Surrogate-model predictions

{"compound": "P-3m1 TiTe2(0001) on P6/mmm CoSn(10-10)", "method": "ML-predicted r²SCAN+rVV10", "work of separation [J/m²]": 1.12}
{"compound": "tetragonal CrO₂(100)/orthorhombic BiVO₄(010) interface", "method": "ML-predicted r²SCAN+rVV10", "remark": "this method failed a lab check: work of separation", "work of separation [J/m²]": 1.03}
{"compound": "face-centered cubic Pd(111)/TaN(101̄0) [P6̄m2] interface", "method": "ML-predicted r²SCAN+rVV10", "work of separation [J/m²]": 2.66}
{"compound": "P63/mmc Pm(0001) on P4/mmm TiAl(101)", "method": "ML-predicted r²SCAN+rVV10", "work of separation [J/m²]": 2.66}
{"compound": "C2/c ZnSiO3(110) on Fm-3m BaSe(100)", "method": "ML-predicted r²SCAN+rVV10", "work of separation [J/m²]": 0.89}
{"compound": "orthorhombic LaRh(111)/face-centered cubic Pd(110) interface", "method": "ML-predicted r²SCAN+rVV10", "work of separation [J/m²]": 3.7}
{"compound": "P63/mcm Y5Ge3(10-10) on P63/mmc WSe2(0001)", "method": "ML-predicted r²SCAN+rVV10", "remark": "this method failed a lab check: work of separation", "work of separation [J/m²]": 1.16}
{"compound": "face-centered cubic Au(111)/hexagonal Ru₇B₃(0001) interface", "method": "ML-predicted r²SCAN+rVV10", "work of separation [J/m²]": 3.2}
{"compound": "pyrochlore Bi₂Ru₂O₇(110)/tetragonal Sn(100) interface", "method": "ML-predicted r²SCAN+rVV10", "work of separation [J/m²]": 1.54}
{"compound": "V(110)/LiCl(001) interface", "method": "ML-predicted r²SCAN+rVV10", "remark": "this method failed a lab check: a work of adhesion's change between two substrates", "work of separation [J/m²]": 0.46}
{"compound": "CsCl-type VTc(111)/monoclinic LuNbO₄(010) interface", "method": "ML-predicted r²SCAN+rVV10", "remark": "this method failed a lab check: work of separation", "work of separation [J/m²]": 1.56}
{"compound": "I4/mmm TiAl3(101) on P4/mmm TaRu(101)", "method": "ML-predicted r²SCAN+rVV10", "work of separation [J/m²]": 4.07}
{"compound": "hexagonal WN(0001)/cubic AlSb(111)A interface", "method": "ML-predicted r²SCAN+rVV10", "remark": "this method failed a lab check: work of separation", "work of separation [J/m²]": 3.14}
{"compound": "F-43m AlSb(110) on Pna21 ZnCl2(010)", "method": "ML-predicted r²SCAN+rVV10", "work of separation [J/m²]": 0.84}
{"compound": "cubic Laves phase YPt₂(111)/hexagonal close-packed Lu(0001) interface", "method": "ML-predicted r²SCAN+rVV10", "work of separation [J/m²]": 4.2}
{"compound": "D8m V₅Si₃(101)/hexagonal SrPd₅(112̄1) interface", "method": "ML-predicted r²SCAN+rVV10", "work of separation [J/m²]": 4.23}
{"compound": "P4/mmm NbIr(101) on Pnnm CaBr2(110)", "method": "ML-predicted r²SCAN+rVV10", "remark": "this method failed a lab check: work of separation", "work of separation [J/m²]": 0.75}
{"compound": "rhombohedral As(0001)/monoclinic Ga₂Se₃(010) interface", "method": "ML-predicted r²SCAN+rVV10", "remark": "this method failed a lab check: work of separation", "work of separation [J/m²]": 0.28}
{"compound": "hexagonal CdS(101̄0)/tetragonal PbClF(001) interface", "method": "ML-predicted r²SCAN+rVV10", "work of separation [J/m²]": 0.33}
{"compound": "hexagonal CrSb(0001)/orthorhombic CuTe(001) interface", "method": "ML-predicted r²SCAN+rVV10", "work of separation [J/m²]": 1.39}
{"compound": "P63/mmc Co(10-10) on R-3m RbErS2(10-14)", "method": "ML-predicted r²SCAN+rVV10", "remark": "this method failed a lab check: work of separation", "work of separation [J/m²]": 1.37}
{"compound": "hexagonal TiSe(101̄0)/body-centered cubic Li(100) interface", "method": "ML-predicted r²SCAN+rVV10", "work of separation [J/m²]": 1.3}
{"compound": "hexagonal MoC(101̄0)/half-Heusler ThNiSn(110) interface", "method": "ML-predicted r²SCAN+rVV10", "remark": "this method failed a lab check: work of separation", "work of separation [J/m²]": 3.33}
{"compound": "rhombohedral BaTiO₃(112̄0)/cubic TlBr(100) interface", "method": "ML-predicted r²SCAN+rVV10", "work of separation [J/m²]": 0.26}
{"compound": "cubic Cu₃VS₄(110)/orthorhombic Rh₂O₃(100) interface", "method": "ML-predicted r²SCAN+rVV10", "work of separation [J/m²]": 1.13}
{"compound": "P63/mmc Cr2AlC(10-10) on Pm-3m YB6(110)", "method": "ML-predicted r²SCAN+rVV10", "work of separation [J/m²]": 2.36}
{"compound": "Pnma TiB(001) on Pbam Ti9Se2(010)", "method": "ML-predicted r²SCAN+rVV10", "work of separation [J/m²]": 3.47}
{"compound": "trigonal Ag₂F(101̄0)/CrB-type TaB(001) interface", "method": "ML-predicted r²SCAN+rVV10", "work of separation [J/m²]": 3.03}
{"compound": "P4/mmm FePt(101) on Cmc21 Y3GaO6(110)", "method": "ML-predicted r²SCAN+rVV10", "remark": "this method failed a lab check: work of separation", "work of separation [J/m²]": 0.96}
{"compound": "cubic NaF(100)/cubic RbH(100) interface", "method": "ML-predicted r²SCAN+rVV10", "work of separation [J/m²]": 0.25}
{"compound": "trigonal Co₂AlSi₂(011̄1)/CrB-type NiB(111) interface", "method": "ML-predicted r²SCAN+rVV10", "work of separation [J/m²]": 3.03}
{"compound": "tetragonal BaTiO₃(100)/tetragonal TmOI(001) interface", "method": "ML-predicted r²SCAN+rVV10", "work of separation [J/m²]": 0.54}